Values estimated by a neural network for known or invented materials:

Crystal; Symmetry; Method; Estimated bandgap [eV]
Sr4SbAg; C2/c; ML-r2SCAN; 0.00